{"formula": "TiGe2N4", "sg": "P2_1/m, monoclinic", "xc": "ML-r2SCAN meta-GGA", "energy of formation [eV/atom]": -0.58}
{"formula": "hexagonal tungsten disulfide (0001) covered by cubic rubidium selenide (111)", "xc": "ML-r2SCAN+rVV10", "remark": "this method failed a lab check", "work of separation [J/m²]": 0.24}